# Neural-network predictions for possibly hypothetical materials (not first-principles results)

[ML-r²SCAN] monoclinic potassium sodium rhenium oxide (K2NaRe6O12) [C2/m], neutral O vacancy: net magnetic moment of the vacancy supercell relative to the pristine supercell = 0.004 Bohr magnetons
[ML-HSE] ZrRhSb [F-43m], W on Sb's site (remark: further charges may be stable): (+1/0) level's depth below the conduction band minimum = 0.90 eV
[ML-r2SCAN+rVV10 and r2SCAN] MgCa4Se5 [R3m]: magnitude of dh = 1.96 pC/N
[ML-r²SCAN] hexagonal Pt-In compound Pt10In3 [P63/m]: root-mean-square Fermi velocity = 2.91 ×10⁵ m/s